Estimated by a model fitted to DFT

1. 4H-carborundum, Mg–Li complex (Mg(Si)–Li(Si)): surrogate HSE06 association energy ((Li(Si)–Mg(Si))′′′′ formed from Li(Si)′′ + Mg(Si)′′, energy released on pairing) -1.42 eV
2. monoclinic hafnium(IV) oxide (No. 14), O–Hf complex (O(i)–Hf(i)): ML-estimated HSE06 association energy ((Hf(i)–O(i))^× formed from Hf(i)^•• + O(i)′′, energy released on pairing) 1.55 eV
3. α-aluminum(III) oxide (No. 167), Y–Hf complex (Y(Al)–Hf(Al)): estimated HSE06 association energy (neutral pair from neutral constituents, energy released on pairing) 0.5 eV
4. monoclinic ZrO2 (P21/c), Ge on Zr's site next to Sn on Zr's site: surrogate HSE06 association energy ((Ge(Zr)–Sn(Zr))′′ formed from Ge(Zr)′′ + Sn(Zr)^×, energy released on pairing) 0.17 eV